formula	theory	remark	φBn [eV]
ML GaS/Cr(100) interface	ML-r²SCAN+rVV10 with HSE06 band edges	this method failed a lab check	1.57